According to ML-r2SCAN+rVV10 with HSE06 band edges, tetragonal Bi2O2Se(101) covered by tetragonal BaSrTi2O6(100) [perovskite (110)] has a valence offset (film less substrate) of -1.82 eV.
According to ML-rev-vdW-DF2, HfSAu (P42/mmc) has a predicted band gap of 0.00 eV.
At the ML-r2SCAN+rVV10 level, a-Sb9Si10Te66S15 (remark: a learned potential made the glass) shows a Young's modulus of 18.1 GPa.
According to ML-r2SCAN, tetragonal Mn5Ti4W (P4/mmm, no. 123) has a bulk modulus of 169 GPa.
According to ML-r2SCAN, Ca5(AsO4)3Br (P63/m) has a shear modulus of 35.9 GPa.
According to ML-r2SCAN, monoclinic CuMgN2Sr (Pm, no. 6) has a predicted band gap of 0.00 eV.
According to ML-r2SCAN+rVV10, amorphous Ge34Sn15Se51 (remark: a learned potential made the glass) has a Young's modulus of 28.2 GPa.
At the ML-DD-RSH-CAM with spin-orbit coupling level, triclinic HfMn2Se4 (P-1, no. 2) shows a predicted band gap of 1.36 eV.